Approximate values: calculated results with some random noise added.

What does approximate r2SCAN+rVV10 with HSE06 band edges give for the valence band step from Tb2O2Te to MoSe2 of hexagonal MoSe2(0001)/tetragonal Tb2O2Te(101) (remark: 4f levels left out)? -0.64 eV.
With the approximate hybrid DFT (HSE06) functional, the binding energy E_b (positive if bound) for neutral defects for a Cl–In defect pair (ClTe–InCd) in zinc-blende CdTe (F-43m) works out to 0.65 eV.
For the energy change on moving the impurity from the main interface site to a substitutional site in the second atomic layer of Ge of boron replacing germanium or silicon at the interface between the Ge layer and the Si0.25Ge0.75(001) substrate (2D concentration of 1.59×10¹⁴ atoms per cm²) (remark: the alloy is an ordered stand-in), approximate DFT (r2SCAN) yields about 0.00 eV.
The valence band step from LaAlO3 to HoN obtained with approximate r2SCAN+rVV10 with HSE06 band edges for B1 HoN(100)/cubic LaAlO3(100) (remark: 4f levels left out) is 3.69 eV.
In the case of K on Sn's site next to Y on Sn's site in alpha-SnO (P4/nmm), the binding energy E_b (positive if bound) for Fermi energy at the valence band edge from approximate hybrid DFT (HSE06) is about 0.4 eV.
What does approximate r2SCAN+rVV10 with HSE06 band edges give for the valence band step from SrP to CaSe of cubic CaSe(100)/hexagonal SrP(10-10)? -1.56 eV.
Estimated n-type barrier height for c-BN(001) contacted by Zr2Si (remark: this method failed its lab check) (approximate r2SCAN with HSE06 band edges): 2.6 eV.
Based on approximate r2SCAN+rVV10 with HSE06 band edges, the valence band step from HfSiO4 to InGaSb2 for P-4m2 InGaSb2(100) [zincblende (110)] on I41/amd HfSiO4(101) is estimated at 3.20 eV.
Within approximate hybrid DFT (HSE06), the binding energy E_b (positive if bound) for neutral defects for an Al–In defect pair (AlZn–InZn) in wurtzite ZnO (P63mc) comes to about -0.18 eV.
Approximate hybrid DFT (HSE06) predicts the metastable (-/2-) charge transition level below the CBM for an As–vacancy defect pair (AsSi–VSi) in α-quartz SiO2 (P3221) (remark: As_Si–v_Si(-1) has rearranged away from the named sites; the host may rearrange around As_Si–v_Si(-1)) to be 2.4 eV.
Turning to the junction between Zn0.5625Hg0.4375Se and MgSe0.75S0.25, pseudomorphic on InP(110), the approximate HSE06 with spin–orbit coupling valence band step from MgS0.25Se0.75 to Hg0.4375Zn0.5625Se amounts to 1.0 eV.
The approximate LDA (Quantum ESPRESSO, on a learned potential's structure) value of the segregation energy per defect for a Σ3(112) grain boundary in Mo with C in hole 1 is about -1.7 eV.
The (-/2-) charge transition level above the VBM obtained with approximate PBE0 for a Ti–vacancy defect pair (TiMg–VMg) in periclase (MgO) is 6.1 eV.
The conduction band step from HfNCl to GaSe that approximate r2SCAN+rVV10 with HSE06 band edges assigns to a vertical GaSe/HfNCl heterostructure of monolayers is about 0.66 eV.
The short answer is that the approximate hybrid DFT (HSE06) binding energy E_b (positive if bound) for neutral defects for an O–O defect pair (O(i)–O(i)) in 4H-SiC is 1.07 eV.
Going by approximate hybrid DFT (HSE06), the metastable (2-/3-) charge transition level below the CBM for Ga on Zr's site next to Sr on Zr's site in monoclinic ZrO2 (P21/c) should be 3.13 eV.
